Calculated results with some random noise added

compound; symmetry; case; method; remark; result
ordered Hf0.5Zr0.5O2; Pc; fluorine replacing oxygen neighboring an oxygen interstitial (F_O–O_i), chemically ordered alloy; approximate HSE; "the host may rearrange around F_O–O_i(+2); the host may rearrange around F_O–O_i(+1)"; (2+/+) double donor level above the valence band 0.78 eV
alpha-quartz SiO2; P3221; Al on Si's site next to N on O's site; approximate HSE; the host may rearrange around Al_Si–N_O(+2); complex binding energy (energy released on pairing) for Al_Si (q = +1) + N_O (q = +1) → (Al_Si–N_O) (q = +2) 1.94 eV
wurtzite AlN; -; sulfur replacing nitrogen neighboring scandium replacing aluminum (S_N–Sc_Al); approximate HSE; -; complex binding energy (energy released on pairing) for neutral defects 0.7 eV
alpha-Al2O3; R-3c; Fe on Al's site; approximate HSE; -; (0/-) acceptor level above the valence band 4.05 eV
bixbyite In2O3; Ia-3; Mo on In's site next to Sn on In's site; approximate HSE; -; complex binding energy (energy released on pairing) for neutral defects -0.11 eV
wurtzite GaN; -; diffusion of the Zn_Ga-V_Ga complex, net charge -4; approximate r²SCAN; The guest and the vacancy have formal charges of one sign, so they may repel, and be kept together only by the definition; E_m in the (0 0 1) plane 2.28 eV
o-HfO2; Pca2_1; carbon replacing oxygen neighboring a vacancy on the oxygen sublattice (C_O–V_O); approximate HSE; -; (2+/0) transition level above the valence band 3.21 eV
rutile SnO2; P4_2/mnm; niobium replacing tin neighboring a vacancy on the tin sublattice (Nb_Sn–V_Sn); approximate HSE; "the host may rearrange around Nb_Sn–v_Sn(0); Nb_Sn–v_Sn can rearrange into a lower defect"; (0/2-) transition level above the valence band 1.41 eV
La2O3; P-3m1; Ru migration by the interstitial mechanism, hexagonal, charge +2; approximate r²SCAN; "If the spin changes on the way, to 2 unpaired electrons, the barrier in r2SCAN could be as low as 2.71 eV; If the spin changes on the way, to 2 unpaired electrons, the barrier in HSE06 could be as low as 2.69 eV"; E_m in the (0 0 1) plane 3.65 eV
β-Ga2O3; C2/m; nitrogen replacing oxygen neighboring zinc replacing gallium (N_O–Zn_Ga); approximate HSE; "N_O–Zn_Ga(+6) is lower with its parts further apart; N_O–Zn_Ga(+6) may not be converged; the host may rearrange around N_O–Zn_Ga(+4)"; (6+/4+) transition level above the valence band -0.01 eV
zincblende GaP; -; B_i migration, singly negative; approximate HSE; -; 3D migration energy barrier E_m 0.94 eV
monoclinic ZrO2; -; C_i migration, net charge +4; approximate r²SCAN; -; migration barrier E_m in the [0 0 1] direction 0.82 eV
4H-SiC; P6_3mc; phosphorus replacing carbon neighboring vanadium replacing silicon; approximate HSE; -; complex binding energy (energy released on pairing) for E_F at midgap 0.81 eV
c-Si; -; substitutional antimony atom neighboring a silicon interstitial (Sb_Si–Si_i); approximate HSE; -; complex binding energy (energy released on pairing) for Sb_Si (q = +1) + Si_i (q = +1) → (Sb_Si–Si_i) (q = +2) -0.11 eV
zincblende GaAs; F-43m; carbon replacing arsenic neighboring a gallium antisite on the arsenic site (C_As–Ga_As); approximate HSE; -; (2-/3-) triple acceptor level above the valence band 0.67 eV
zincblende Si0.5Ge0.5; -; phosphorus replacing silicon neighboring antimony replacing silicon (P_Si–Sb_Si), chemically ordered alloy; approximate HSE; P_Si(+1) can rearrange into a lower defect; complex binding energy (energy released on pairing) for P_Si (q = +1) + Sb_Si (q = +1) + e⁻ → (P_Si–Sb_Si) (q = +1) -0.5 eV